## Ba4Mg5Al9SnAu6 [R3m]
ML-r²SCAN results
longitudinal sound velocity v$_{L}$: 3.99 km/s

## Ca$_{9}$SmEu$_{3}$Ti$_{3}$ [P4/mmm]
ML-GGA-PBEsol results
Young's modulus: 29.3 GPa

## RuIrS$_{4}$ [P2$_{1}$/c]
ML-r²SCAN results
estimated fundamental gap including spin–orbit effects: 0.00 eV

## LaAgTi$_{2}$S$_{6}$ [C2/c]
ML-r2SCAN shifted to the HSE06 gap results
double refraction for 589 nm light: 0.40

## Mg3ZnTe4 [P-43m], N on Te's site, in the growth that favours it most
ML-r2SCAN+rVV10 with HSE06 band edges results
remark: further charges may be stable
defect formation energy of the -1 charge state for E$_{F}$ at the valence band edge: 3.03 eV

## orthorhombic perovskite LaTmO$_{3}$
ML-r²SCAN results
specific heat at constant volume at 298 K: 0.294 kJ/(kg K)

## KO$_{3}$ [Imm2]
ML-r2SCAN and HSE06 results
C$_{12}$: 17 GPa

## VNb2O6 [C2/c], at 300 K
ML-r2SCAN+U results
percentage of lattice thermal conductivity from wave-like tunnelling: 6.7